The numbers that follow are not calculations or measurements: all are machine-learned estimates of what the specified method would give. Some random noise has been added.

With ML-HSE06, the binding energy (energy released when two neutral defects form a neutral pair) for Li at a site normally held by Ce as a nearest neighbour of W substituting for Ce in fluorite CeO2 is 0.5 eV.
For the pair binding energy for the Hf interstitial immediately neighbouring interstitial Na in zinc-blende ZnTe (remark: all defects neutral), the ML-HSE06 value is 0.5 eV.
The value we adopt for the ML-HSE06 pair binding energy (neutral charge states, negative if unbound) of Bi at a site normally held by Si and Bi occupying one O site side by side in zircon, ZrSiO4 is about 6.3 eV.
We consider substitutional Ba on the Ga site next to the Ag_Ga substitutional defect in InGaAs2 (remark: all defects neutral), for which the ML-HSE06 pair binding energy is 0.60 eV.
Property: binding energy (neutral pair relative to its separate neutral parts, positive if bound); system: a complex of Br at a site normally held by O and a single Pt interstitial at nearest-neighbour separation in rutile TiO2; ML-HSE06 value: -0.6 eV.
The ML-HSE06 result for the neutral-state binding energy of a complex of an extra Hf atom between lattice sites and a single Sb atom replacing N at nearest-neighbour separation in cubic BN is 0.44 eV.
Entry for a single As vacancy with O occupying one As site as its nearest neighbour in AlAs (F-43m): ML-HSE06 neutral complex binding energy = 1.12 eV.
The ML-HSE06 prediction for the neutral complex binding energy of the 1NN complex of the Bi_N substitutional defect with an interstitial H atom in bulk hexagonal BN is 1.2 eV.
Density functional theory with ML-HSE06 puts the binding energy (cost of moving the two defects far apart, all species neutral) for bulk 2H-WS2 with the Co-on-W substitution sitting right next to the Hf_i defect at 4.2 eV.
Going by ML-HSE06, the defect-pair binding energy for an extra Mo atom between lattice sites and one Pd atom in an interstitial position in adjacent positions in the BAs (F-43m) lattice (remark: all defects neutral) should be about 1.4 eV.
For an extra Mo atom between lattice sites with C at an interstitial site as its nearest neighbour in LaAlO3, the ML-HSE06 neutral-state binding energy is 4.94 eV.
The ML-HSE06 number for the pair binding energy (energy of the isolated neutral defects minus that of the neutral pair) of F at a site normally held by O as a nearest neighbour of a single Zn interstitial in TiO2 (I41/amd) is 0.31 eV.
Within the ML-HSE06 approximation, the association energy (energy released on pairing, with all species neutral) for a pair of adjacent defects in InGaZnO4 (P2/m) comprising a single O vacancy and a single Sb atom replacing Zn takes the value 1.3 eV.
The binding energy (separated minus paired, all defects neutral) that ML-HSE06 assigns to the nearest-neighbour configuration of interstitial Mo and one Si atom in place of a host W atom in bulk 2H-WS2 is 2.7 eV.
At the ML-HSE06 level, the neutral binding energy (referenced to the two isolated neutral defects, positive if pairing is favoured) for GaSb with one Zn atom in an interstitial position sitting right next to interstitial Sc is about 0.9 eV.
ML-HSE06 predicts the pairwise binding energy for a single Si atom replacing O immediately neighbouring the Cu_Ti substitutional defect in rutile TiO2 (remark: all defects neutral) to be 3.2 eV.
For a single In atom replacing Ga directly beside a single Ti atom replacing Ga in wurtzite GaN, ML-HSE06 gives the neutral-pair binding energy as 1.03 eV.
Within ML-HSE06, the binding energy (separated minus paired, all defects neutral) for Na at an interstitial site next to a single Sb atom replacing O in θ-Al2O3 comes to about 2.5 eV.
